Machine-learning estimates, not calculations

{"formula": "cubic Cs (111) grown on trigonal SrGeTeO₆ (112̄2)", "xc": "estimated r²SCAN+rVV10", "remark": "this method failed a lab check: work of separation", "work of separation [J/m²]": 1.71}